SnGe3Te4 [R3m, rhombohedral], Sb on the Sn site, in the growth regime where the defect forms most readily | ML-r²SCAN with HSE06 band edges (remark: further charges may be stable) | formation energy with Fermi level in mid gap: 0.5 eV
ZnSrB2O5 [P21/c, monoclinic], B antisite on the Zn site, in the growth regime where the defect forms most readily | ML-r²SCAN with HSE06 band edges (remark: further charges may be stable) | formation energy with Fermi level in mid gap: 0.4 eV